Learned estimates of DFT results for materials that may not exist (not simulated directly).

| Compound | Space group | System | Theory | Remark | Result |
|---|---|---|---|---|---|
| PbZr0.25Ti0.75O3/SrSnO3 on KNb0.75Sb0.25O3(001) | - | - | an ML model of a dielectric-dependent hybrid+SOC | this method failed a lab check | hole barrier from the first layer into the second 1.7 eV |
| orthorhombic Mo<sub>2</sub>C (010) covered by cubic CoSi<sub>2</sub> (111) | - | - | ML-r2SCAN+rVV10 | this method failed a lab check | work of separation 4.1 J/m² |
| KThGa<sub>4</sub> | P2<sub>1</sub>/c, no. 14 | (010) surface plane | ML-DFT-r2SCAN | - | work function 2.5 eV |
| ordered Cd<sub>0.5</sub>Zn<sub>0.5</sub>SiP<sub>2</sub> | I-4, no. 82 | Eu at the Cd position (Eu<sub>Cd</sub>) | ML-DFT-HSE06 | further charges may be stable | transition level above valence band (+1/0) 0.5 eV |
| Cs8CdIn3S8 | P-1 | (111) surface | ML-DFT-r2SCAN | - | surface energy 0.2 J/m2 |
| F-43m ZnTe(110) on Pa-3 PtP2(110) | - | - | ML-r2SCAN+rVV10 with HSE06 band edges | - | valence offset (film less substrate) 0.0 eV |
| amorphous Si90V10 oxynitride with 5% N | - | - | ML-DFT-r2SCAN | a learned potential made the glass | formation energy -2.8 eV/atom |
| LaGaNi<sub>5</sub> | I-4, no. 82 | - | ML-DFT-r2SCAN | - | shear modulus 45 GPa |
| Pd (001) in contact with BN (110) (zinc blende structure) | - | - | ML-r2SCAN+rVV10 | this method failed a lab check | work of separation 1.8 J/m² |
| Au<sub>3</sub>Cu/GaAs (110) | - | - | ML-r2SCAN with HSE06 band edges | this method failed a lab check | electron barrier 0.8 eV |
| VNi<sub>2</sub> | I4/mmm, no. 139 | neutral vacancy on the vanadium sublattice (v<sub>V</sub>), V-rich | ML-DFT-r2SCAN | - | formation energy 2.9 eV |
| La<sub>5</sub>Ag<sub>2</sub> | C2/c, no. 15 | (310) surface plane | ML-DFT-r2SCAN | - | surface energy 0.8 J/m2 |
| a-Ta<sub>0.54</sub>Si<sub>0.46</sub>O<sub>1.57</sub>N<sub>0.47</sub> | - | - | ML-DFT-HSE06 | a learned potential made the glass | predicted gap with tail states 3.5 eV |
| ytterbium dihydride | P6<sub>3</sub>/mmc, no. 194 | - | ML-DFT-r2SCAN | - | bulk modulus 64 GPa |
| amorphous Y49Ta38Mo13 oxide | - | - | ML-r2SCAN with HSE06's shift | a learned potential made the glass; this method failed a lab check | predicted Tauc gap 4.3 eV |
| PtGe<sub>32</sub>Si<sub>31</sub> | P-43m, no. 215 | (211) surface plane | ML-DFT-r2SCAN | - | surface energy 1.3 J/m2 |
| Sc<sub>2</sub>PtGa | C2/m, no. 12 | - | ML-DFT-r2SCAN | - | predicted band gap 0.0 eV |
| Cs<sub>5</sub>VO<sub>4</sub>F<sub>2</sub> | Amm2, no. 38 | - | ML-r2SCAN+rVV10 | - | predicted band gap 3.9 eV |
| a-ZnO-Y<sub>2</sub>O<sub>3</sub>-WO<sub>3</sub> (32 mol% WO<sub>3</sub> and 18.3 mol% Y<sub>2</sub>O<sub>3</sub>, balance ZnO) | - | - | ML-r2SCAN+rVV10 | a learned potential made the glass | formation energy -2.6 eV/atom |
| Fe<sub>57</sub>Hf<sub>27</sub>P<sub>16</sub> amorphous alloy | - | - | ML-DFT-r2SCAN | a learned potential made the glass; the modulus is about 15% above a fully relaxed glass's | Young's modulus 135 GPa |
| Rb3ScAs2 | Ibam | - | ML-r2SCAN+rVV10 | - | electron effective mass 0.3 m_e |
| VCoSi/β-Ga<sub>2</sub>O<sub>3</sub> (001) | - | - | ML-DFT-r2SCAN | - | interface energy 1.9 J/m² |
| Zn<sub>6</sub>Sr<sub>5</sub>Se<sub>12</sub> | I-43m, no. 217 | - | ML-DFT-HSE06 | - | predicted band gap 2.1 eV |
| amorphous B2Si2O7 on 3C-SiC | - | - | ML-r2SCAN with hybrid band edges | a learned potential made the glass; this method failed a lab check | electron barrier 4.1 eV |
| InAs/MgSe heterostructure on InP(001) | - | - | ML-HSE06+SOC | this method failed a lab check | hole barrier from the first layer into the second 1.9 eV |
| ScV<sub>3</sub>Bi<sub>2</sub>S<sub>8</sub> | Cm, no. 8 | (001) surface plane | ML-DFT-r2SCAN | - | work function 4.5 eV |
| Ba<sub>3</sub>AlN<sub>3</sub> | P6<sub>3</sub>/m, no. 176 | (0001) surface plane | ML-r2SCAN+rVV10 | - | ionization potential 2.7 eV |
| tetragonal CdSnAs<sub>2</sub> (110) covered by tetragonal VNi<sub>3</sub> (001) | - | - | ML-r2SCAN+rVV10 | this method failed a lab check | work of separation 2.8 J/m² |
| TiTe<sub>2</sub>/ML HfSe<sub>2</sub> junction | - | - | ML-r2SCAN+rVV10 with HSE06 band edges | this method failed a lab check | electron barrier 0.3 eV |
| tetragonal Ba<sub>2</sub>OTe (001) covered by cubic SiGe (110) | - | - | ML-r2SCAN+rVV10 | this method failed a lab check | work of separation 0.4 J/m² |
| barium selenide | Pnma, no. 62 | - | ML-r2SCAN and r2SCAN+rVV10 | - | electronic permittivity 5.2 |
| KNaO | P4/nmm, no. 129 | - | ML-DFT-HSE06 | - | predicted band gap 3.9 eV |